At the ML-r2SCAN level, ZrTa5C5 (No. 182) shows a predicted Eg of 0.0 eV.
At the ML-r2SCAN level, amorphous Ti57Si24La19 oxide (remark: a learned potential made the glass) shows a ΔEf of -3.1 eV per atom.
According to ML-r2SCAN with HSE06's shift, amorphous Mg53B47 oxynitride with 59% N (remark: a learned potential made the glass; this method failed a lab check) has a predicted Tauc optical gap of 4.3 eV.
At the ML-r2SCAN+rVV10 level, Cd3ZnBeSe5 (No. 1) shows a compression modulus of 60 GPa.
According to ML-r2SCAN, BaCaGa2Au2Se6 (P1) has an effective mass of electrons of 0.4 m₀.
According to ML-r2SCAN, Co3(C4O4)2(OH)2 (No. 12) has an effective mass of electrons of 10 m₀.
At the ML-r2SCAN+rVV10 level, Ag2HfSe2S (Cmc21) shows a compression modulus of 53 GPa.
According to ML-r2SCAN, a (11-21)-oriented surface of MgMoN2 (No. 187) has an ionization potential (IP) of 3.6 eV.